{"compound": "Cu3W deposited on a-SiO2", "method": "ML-r2SCAN", "remark": "a learned potential made the glass", "unrelaxed work of separation [J/m²]": 0.5}
{"compound": "cubic HfC(100)/cubic Ca3SnO(110) stack", "method": "ML-r2SCAN+rVV10 with HSE06 band edges", "remark": "this method failed a lab check", "electron barrier [eV]": 0.8}
{"compound": "Ba3 Hf2 O9 Sc1", "space_group": "P-3m1, No. 164", "method": "ML-r2SCAN", "predicted band gap [eV]": 0.0}
{"compound": "C24H20TiRb", "space_group": "I-42m", "method": "ML-r2SCAN+rVV10", "remark": "without LO-TO splitting", "top optical phonon [cm-1]": 3264}
{"compound": "amorphous Al3Si31As49S17 (at.%)", "method": "ML-HSE06", "remark": "a learned potential made the glass", "predicted gap without tail states [eV]": 2.1}
{"compound": "amorphous SiO2/HfO2 with an oxide layer of 50% Lu and 50% Th", "method": "ML-r2SCAN", "remark": "a learned potential made the glass; this method failed a lab check; the HfO2 is largely crystalline", "threshold shift [V]": -0.29}
{"compound": "K4 O6 Se1 Ti1", "space_group": "C2, No. 5", "method": "ML-r2SCAN", "mean electron mass [m_e]": 3}
{"compound": "PtRe deposited on a-HfO2, with 2 interfacial O atoms per nm²", "method": "ML-r2SCAN", "remark": "a learned potential made the glass; this method failed a lab check", "effective work function [eV]": 4.9}
{"compound": "Ca9La7Si3As17", "space_group": "P21/c", "system": "Sn on As's site, in the growth that favours it most", "method": "ML-r2SCAN+rVV10 with HSE06 band edges", "remark": "further charges may be stable", "formation energy with Fermi level in mid gap [eV]": 1.1}
{"compound": "SrZn2In", "space_group": "R-3m", "method": "ML-r2SCAN", "plasma frequency [eV]": 5.0}
{"compound": "Ho1 K1 O8 W2", "space_group": "P2_12_12_1, No. 19", "system": "at 300 kelvin", "method": "ML-r2SCAN", "isotopically pure lattice thermal conductivity [W/(m K)]": 1.6}
{"compound": "GaN(10-10) with a ZrAl3 overlayer", "method": "ML-r2SCAN", "interface energy [J/m²]": 0.9}
{"compound": "TaPt3 on AlGaN2(10-10)", "method": "ML-r2SCAN with HSE06 band edges", "remark": "this method failed a lab check", "electron barrier [eV]": 1.8}
{"compound": "Zn", "space_group": "P6/mmm", "system": "dilute Sb solute", "method": "ML-r2SCAN", "heat of solution from its element [eV]": 0.9}
{"compound": "amorphous Ta39Se31Ti22Y8 oxynitride with 31% N", "method": "ML-r2SCAN", "remark": "a learned potential made the glass", "predicted gap with tail states [eV]": 2.2}
{"compound": "Hg10 O25 V6", "space_group": "P3, No. 143", "method": "ML-r2SCAN", "hole mass [m_e]": 5}
{"compound": "amorphous Co73Hf3P24 (at.%)", "method": "ML-r2SCAN", "remark": "a learned potential made the glass; the modulus is about 15% above a fully relaxed glass's", "Young's modulus [GPa]": 171}
{"compound": "Br2 O5", "space_group": "P6_3/mmc, No. 194", "method": "ML-r2SCAN+rVV10", "hole mass [m_e]": 2.0}
{"compound": "Ag1 Bi1 In4 S8", "space_group": "R3m, No. 160", "system": "(10-14)-oriented surface, from the bulk band edges", "method": "ML-r2SCAN", "ionization energy [eV]": 5.7}
{"compound": "In4 P4 S1 Zn1", "space_group": "C2/m, No. 12", "method": "ML-r2SCAN", "electronic permittivity by r2SCAN": 9}
{"compound": "Rh(001) on W2B(101) (CuAl2 structure)", "method": "ML-r2SCAN+rVV10", "remark": "this method failed a lab check", "work of separation [J/m²]": 5.8}
{"compound": "a-SiO2/a-HfO2 interface with Ce–Dy oxide interlayer (cation ratio 50:50)", "method": "ML-r2SCAN", "remark": "a learned potential made the glass; this method failed a lab check; the HfO2 is largely crystalline", "threshold shift [V]": -0.44}
{"compound": "amorphous Y11Si10P79 (at.%)", "method": "ML-r2SCAN", "remark": "a learned potential made the glass", "density [g/cm³]": 3.5}
{"compound": "B2 NdZn(100)/cubic MgS(100) stack", "method": "ML-r2SCAN+rVV10 with HSE06 band edges", "remark": "this method failed a lab check; 4f levels left out", "electron barrier [eV]": 0.7}